Estimates, from a fitted model

compound | ML-estimated volume per atom [Å³/atom]
Eu5Ni6Si9: 17.19
Ta5Ge3: 16.50